# Approximate values from a learned model (not first-principles results)

crystal & space group & theory & result \\
\hline
orthorhombic SrN6(011)/α-BaCu2S2(001) junction & - & ML-r²SCAN+rVV10 & interface dipole barrier -0.7 eV \\
CsHf3O8Sc & Cm & ML-r2SCAN & DOS-weighted average phonon frequency ωav 336 cm-1 \\